Machine-learning estimates, not calculations

compound, system, functional, remark, transition level above valence band (+1/0) [eV]
theta-alumina, complex formed by Zr substituting for Al and F at an interstitial site, surrogate HSE06, shallow levels aren't counted, 0.76